formula  method  remark  predicted Tauc bandgap E_g [eV]
amorphous Ga9In11Sb9Se71  ML-r2SCAN with HSE06's shift  a learned potential made the glass; this method failed a lab check  1.22
amorphous Ta2O5-Al2O3 (26 mol% Al2O3, balance Ta2O5)  ML-r2SCAN with HSE06's shift  a learned potential made the glass; this method failed a lab check  4.77